Approximate values from a learned model.

According to ML-r2SCAN+rVV10, AgMg(110) on ScPO4(100) (zircon structure) (remark: this method failed a lab check) has a reversible work per unit area to separate the interface into two free surfaces of 0.73 J m⁻².